## Gd6Ta2Sb3O10 (space group I4/mmm)
ML-DFT-r2SCAN results
mean linear CTE at 300 K: 9 ppm/K

## TaTiC2 (space group No. 123)
ML-DFT-r2SCAN results
mean linear CTE at 300 K: 6 ppm/K